Surrogate-model predictions for known or invented materials.

compound  space group  theory  remark  result
Na3ZnAlSi2O8  P21212  ML-r2SCAN  -  bulk modulus B0 78 GPa
non-crystalline Al–Hf–Si–Ti–O (22.6 at.% Al, 5.9 at.% Hf, 5.6 at.% Si, 3 at.% Ti and 62.9 at.% O)  -  ML-r²SCAN+rVV10  a learned potential made the glass  formation energy -3.27 eV atom⁻¹